Machine-learning estimates, not calculations

diamond cubic elemental silicon (No. 227), Bi_Si–Pd_Si by ML-estimated DFT-HSE06 → binding energy of the complex for Bi_Si• + Pd_Si′ → (Bi_Si–Pd_Si)× (positive means attraction) 0.57 eV
alpha-Al2O3 (R-3c), vacancy of O next to interstitial Cu by ML-estimated DFT-HSE06 → binding energy of the complex for V_O× + Cu_i′ → (V_O–Cu_i)′ (positive means attraction) 2.73 eV
4H-carborundum, N_C–S_Si by surrogate DFT-HSE06 → binding energy of the complex for Fermi energy at the conduction band edge (positive means attraction) 1.7 eV
monoclinic hafnium dioxide, Fe_Hf–Mn_Hf by estimated DFT-HSE06 → binding energy of the complex for Fermi energy at mid-gap (positive means attraction) -0.04 eV